Read every value below as a machine-learned estimate of what the stated method would give, not as a calculation or measurement. Some random noise has been added.

Method: estimated HSE06; property: association energy (energy released on pairing, with all species neutral); structure: the W_i defect next to Y on the Si sublattice in SiGe; value: about 2.4 eV.
For a substitutional C atom at the Si(111) face beneath a layer of Y (remark: an idealized interface), the best-site segregation energy at the estimated r2SCAN level of theory is -0.7 eV.
The estimated r2SCAN prediction for the segregation energy of the Au_i defect at the interface of ScNiSi on Si(001) (remark: an idealized interface) is -2.60 eV.
As for NiGa (CsCl type) on SiGe(110) with the Nb_i defect at the interface (remark: an idealized interface), the segregation energy (final minus initial energy as the dopant leaves the semiconductor interior for the best interface site) with estimated r2SCAN comes out at -2.1 eV.
The estimated r2SCAN functional places the interface segregation energy for Sn on a host lattice site at the boundary between Si(111) and a film of Au (fcc) (remark: an idealized interface) at -0.7 eV.
In the estimated HSE06 description of the complex formed when the Al_i defect joins the In3V complex in silicon, the incremental binding energy (separate cluster and interstitial minus the combined complex, all neutral) is 2.2 eV.
For As on the Si sublattice at the PdSi/Si(110) interface (remark: an idealized interface), the estimated r2SCAN interface segregation energy is -0.9 eV.
System: an extra Ta atom between lattice sites located at the SiGe(001)/YSi (CrB type) boundary (remark: an idealized interface); functional: estimated r2SCAN; segregation energy per atom (most stable interface position minus a position inside the semiconductor): -2.80 eV.
Based on estimated r2SCAN, the bulk-to-interface transfer energy (dopant energy at the best interface site minus that in the semiconductor) for one Mo atom in an interstitial position at the interface of Ge(111) with an overlayer of Mo2B (remark: an idealized interface) is estimated at -2.7 eV.
When Hf on the Mg sublattice in the first coordination shell of a vacancy left by a missing Mg atom in MgO (Fm-3m) is treated with estimated HSE06, the pair binding energy (neutral charge states, negative if unbound) is about 6.33 eV.
Using estimated HSE06, we find that the neutral-state binding energy for the 1NN complex of Ag at a site normally held by Hf with an empty O lattice site in monoclinic HfO2 is 6.2 eV.
The estimated r2SCAN+rVV10 data give the relaxed separation work (lower of the values for leaving the impurity on the film or on the substrate) for the Pt(001)/C54-type TiSi2(001) junction incorporating 0.47 ML of Ti (remark: this method has passed no lab check, and failed one on pairs that react) as 3.7 J/m².
At the estimated HSE06 level, the neutral complex binding energy for Sb on the O sublattice directly beside the Hf_Al substitutional defect in α-Al2O3 is 3.77 eV.
Applied to interstitial Cr and a single Ge atom replacing Si in adjacent positions in the Si (Fd-3m) lattice, estimated HSE06 gives the pairing energy (isolated neutral defects minus neutral pair, positive if bound) as about 0.20 eV.
Turning to Ti on a host lattice site paired with interstitial Ti at nearest-neighbour distance in Si (Fd-3m), the estimated HSE06 binding energy (cost of moving the two defects far apart, all species neutral) amounts to 1.3 eV.
